# Neural-network predictions for possibly hypothetical materials (not first-principles results)

## Cu2MgTe2 (R-3m)
ML-DFT (r2SCAN) results
electron effective mass: 0.30 m0

## C10H10Cl2O2S (Cc)
ML-r²SCAN+rVV10 results
electron effective mass: 6.5 m0

## CuPd3F9 (Cc)
ML-DFT (r2SCAN) results
electron effective mass: 13.5 m0

## MnMoF6 (R-3)
ML-r²SCAN+U results
electron effective mass: 18.0 m0

## ScGeBO5 (P-1)
ML-DFT (r2SCAN) results
electron effective mass: 1.36 m0

## Ti2NbO5 (Cmm2)
ML-r²SCAN+U results
electron effective mass: 1.96 m0

## Ba2PdO4 (Pbam)
ML-DFT (r2SCAN) results
electron effective mass: 2.03 m0

## Bi2MgTe4 (R-3m)
ML-r²SCAN+rVV10 results
electron effective mass: 0.245 m0

## Li2PbO3 (C2/c)
ML-DFT (r2SCAN) results
electron effective mass: 0.41 m0

## SrVTaO5 (C2/c)
ML-r²SCAN+U results
electron effective mass: 1.60 m0

## Ac2SnI2 (R-3m)
ML-r²SCAN+rVV10 results
electron effective mass: 0.41 m0

## CaMgN4O12 (P2_1)
ML-DFT (r2SCAN) results
electron effective mass: 12.0 m0

## MnNb4Cr2O13 (Cm)
ML-r²SCAN+U results
electron effective mass: 4.4 m0

## BeSiB2N4 (I-42m)
ML-DFT (r2SCAN) results
electron effective mass: 0.40 m0

## Al2SeO6 (P321)
ML-DFT (r2SCAN) results
electron effective mass: 0.56 m0

## Yb2Cd(SO4)2(TeO3)2 (P-1)
ML-DFT (r2SCAN) results
electron effective mass: 48 m0